Approximate values: calculated results with some random noise added.

With exchange and correlation described by approximate DFT-HSE06, the E$_{bind}$ (neutral pair from neutral constituents, positive = bound) for Al at the Hf position paired with Ti at the Hf position in ferroelectric orthorhombic HfO$_2$ is -0.39 eV.
The approximate DFT-HSE06 number for the E$_{bind}$ (neutral pair from neutral constituents, positive = bound) of C at the O position paired with Ta at the Hf position in ferroelectric orthorhombic HfO$_2$ is 2.0 eV.
Turning to β-YSF(0001) on top of monoclinic Zn$_3$Mo$_2$O$_9$(001), the approximate r2SCAN+rVV10 with HSE06 band edges VBO (film − the substrate) amounts to about 1.79 eV.
With approximate DFT-r2SCAN, the migration barrier ΔE$_m$ in all three dimensions (upper limit) for diffusion of interstitial Hf in wurtzite BeO (P6$_3$mc, q = +4) is about 1.88 eV.
For a system consisting of V$_{Be}$-mediated Zn$_{Be}$ diffusion in wurtzite BeO (P6$_3$mc, q = -2), the approximate DFT-r2SCAN energy of the highest saddle point for an impurity jump is 1.01 eV.
For reference, the approximate DFT-r2SCAN energy of the lowest-lying structure found with net charge -2 and pair distance 4.21 Å, referenced to the closest pair for Li on Mg's site next to Li on Mg's site in MgO (Fm-3m) is about 0.0 eV.
Entry for Si at the Al position paired with a N monovacancy in wurtzite AlN (P6$_3$mc): approximate DFT-HSE06 E$_{bind}$ (Si$_{Al}^{+1}$ + V$_{N}^{-2}$ ⇌ (Si$_{Al}$–V$_{N}$)$^{-1}$, positive = bound) = about 2.05 eV.
Using approximate r2SCAN+rVV10 with HSE06 band edges, we find that the CBO (film − the substrate) for Fm-3m Li3Sb(111) on I4122 CdAs2(100) is about 0.31 eV.
For a Ti$_3$Ir/amorphous Al$_2$O$_3$ gate stack (remark: a learned potential made the glass), we find the approximate DFT-r2SCAN unrelaxed work of separation to be about 3.87 J/m2.
Turning to Tl_Si at the GaP/Si(001) heterointerface (sheet concentration of 1.69×10¹⁴ atoms/cm²), the approximate DFT-HSE06 segregation energy from bulk Si amounts to about -0.65 eV.
In approximate DFT-HSE06, the E$_{bind}$ (Ga$_{In}^{0}$ + Zn$_{In}^{0}$ ⇌ (Ga$_{In}$–Zn$_{In}$)$^{0}$, positive = bound) associated with Ga at the In position paired with Zn at the In position in bixbyite In$_2$O$_3$ (Ia$\bar{3}$) is -0.12 eV.
Property: VBO (first layer − the second layer); system: Zn0.9375Cd0.0625S0.375Se0.625/Ge0.96875Sn0.03125 on Ge(110); approximate HSE06 + spin-orbit coupling value: -1.80 eV.
With exchange and correlation described by approximate DFT-r2SCAN, the segregation energy from bulk Si$_{0.5}$Ge$_{0.5}$ for interstitial Br at the Si$_{0.5}$Ge$_{0.5}$/Si(111) interface (sheet concentration of 0.65×10¹⁴ atoms/cm²) (remark: another sort of site lies lower; the alloy is an ordered stand-in) is 0.1 eV.
The predicted VBO (film − the substrate) for cubic LaP(100) on top of orthorhombic SrN$_6$(001), using approximate r2SCAN+rVV10 with HSE06 band edges, is 3.48 eV.
